Surrogate-model predictions

ML-predicted r²SCAN+rVV10 run on Rh(001) on N-ended Ta2N(−12−11) (ε-Fe2N structure) (remark: this method has passed no lab check, and failed one on pairs that react) finished: interfacial work of separation = 4.87 J/m2
ML-predicted r²SCAN+rVV10 run on orthorhombic AlInN2 (100) [wurtzite (11-20)] with a L12 NbIr3 (100) overlayer (remark: this method failed a lab check: work of separation) finished: interfacial work of separation = 4.34 J/m2
ML-predicted r²SCAN+rVV10 run on Cmcm NbB(010) on Pm-3m Ti3InN(100) finished: interfacial work of separation = 3.96 J/m2
ML-predicted r²SCAN+rVV10 run on cubic YSb (100) with a tetragonal Ni3P (100) overlayer finished: interfacial work of separation = 2.25 J/m2
ML-predicted r²SCAN+rVV10 run on fcc Pt (111) with a bcc Na (111) overlayer finished: interfacial work of separation = 2.22 J/m2
ML-predicted r²SCAN+rVV10 run on hexagonal MoC (10-10) with a tetragonal Hf2Si (101) overlayer finished: interfacial work of separation = 4.19 J/m2
ML-predicted r²SCAN+rVV10 run on orthorhombic LaAsTe (100) with a tetragonal Ta4N5 (100) overlayer (remark: this method failed a lab check: work of separation) finished: interfacial work of separation = 1.32 J/m2
ML-predicted r²SCAN+rVV10 run on P42/mnm SnO2(100) on F-43m VFeSb(110) finished: interfacial work of separation = 2.38 J/m2
ML-predicted r²SCAN+rVV10 run on tetragonal TiGa3 (112) with a bcc Cr (110) overlayer finished: interfacial work of separation = 3.43 J/m2
ML-predicted r²SCAN+rVV10 run on Fddd BaAu2P4(001) on P-62m CaP(10-10) finished: interfacial work of separation = 1.67 J/m2
ML-predicted r²SCAN+rVV10 run on orthorhombic Ir3Si4 (100) with a cubic YP (100) overlayer finished: interfacial work of separation = 1.54 J/m2
ML-predicted r²SCAN+rVV10 run on tetragonal AgAlSe2 (110) with a fcc Pd (111) overlayer (remark: this method failed a lab check: work of separation) finished: interfacial work of separation = 1.78 J/m2
ML-predicted r²SCAN+rVV10 run on orthorhombic SrHfO3 (101) with a rhombohedral NaInSe2 (10-14) overlayer finished: interfacial work of separation = 1.02 J/m2
ML-predicted r²SCAN+rVV10 run on rhombohedral Al6Ge5 (10-11) with a fcc Ag (111) overlayer (remark: this method failed a lab check: work of separation) finished: interfacial work of separation = 1.63 J/m2
ML-predicted r²SCAN+rVV10 run on triclinic Bi4O7 (010) with a cubic Si (111) overlayer finished: interfacial work of separation = 2.2 J/m2
ML-predicted r²SCAN+rVV10 run on tetragonal Zr3GeO8 (101) with a hexagonal NbAu2 (10-10) overlayer (remark: this method failed a lab check: work of separation) finished: interfacial work of separation = 2.98 J/m2
ML-predicted r²SCAN+rVV10 run on P63/mmc Be(0001) on P-3m1 Li2CeP2(10-11) (remark: this method failed a lab check: work of separation) finished: interfacial work of separation = 1.33 J/m2
ML-predicted r²SCAN+rVV10 run on orthorhombic TlI (010) with a rhombohedral GaF3 (01-12) overlayer finished: interfacial work of separation = 0.37 J/m2
ML-predicted r²SCAN+rVV10 run on P4/mmm CoPt(001) on Fm-3m CdO(100) (remark: this method failed a lab check: work of separation) finished: interfacial work of separation = 1.74 J/m2
ML-predicted r²SCAN+rVV10 run on cubic BaZrO3 (100) with a trirutile ZnSb2O6 (100) overlayer finished: interfacial work of separation = 1.02 J/m2
ML-predicted r²SCAN+rVV10 run on P63/mmc C(0001) on I4/mcm Hf2Si(101) finished: interfacial work of separation = 0.96 J/m2
ML-predicted r²SCAN+rVV10 run on Pm-3m YbIn(100) on Pnna GeAsSe(001) (remark: this method failed a lab check: work of separation) finished: interfacial work of separation = 1.79 J/m2
ML-predicted r²SCAN+rVV10 run on I4/mmm TiH2(101) on Pna21 CdP2(100) (remark: this method failed a lab check: work of separation) finished: interfacial work of separation = 0.93 J/m2
ML-predicted r²SCAN+rVV10 run on sillenite Bi12GeO20 (110) with a ferroelectric orthorhombic ZrO2 (110) overlayer finished: interfacial work of separation = 1.6 J/m2